These calculated values have been blurred a little, so none is exact

At the approximate HSE06 hybrid DFT level, the Lu–W complex (Lu_Hf–W_Hf) in baddeleyite-type HfO₂ shows an association energy (energy cost of separating the pair) for neutral pair from neutral constituents of 2.47 eV.